{"formula": "amorphous boron-hydrogen (39 at.% B and 61 at.% H, 1.910 g/cm3)", "xc": "ML-r2SCAN+rVV10", "remark": "a learned potential made the glass", "Young's modulus [GPa]": 155}
{"formula": "Ba₀.₆₂Ni₀.₃₈ amorphous alloy", "xc": "ML-r2SCAN meta-GGA", "remark": "a learned potential made the glass; the modulus is about 15% above a fully relaxed glass's", "Young's modulus [GPa]": 18.2}